Properties predicted by machine learning for possibly hypothetical materials (not calculations)

We ran ML-r²SCAN on VCr2C2 (space group Cmcm) and found that its largest on-site spin moment (sphere-integrated) is 1.63 Bohr magnetons.